Estimated by a model fitted to DFT

monoclinic HfO2, one Ni atom in an interstitial position and Zr substituting for Hf on neighbouring sites by ML-estimated HSE06 (remark: shallow levels aren't counted) → transition level above valence band (+3/+2) 1.02 eV